Estimates, from a fitted model

In the case of BaRu2Si2, the room-temperature ML-estimated elastic constant C11 is 181 GPa.

In the case of B12Ta, the room-temperature ML-estimated elastic constant C11 is 483 GPa.

In the case of AgLuTe2, the room-temperature ML-estimated elastic constant C11 is 78 GPa.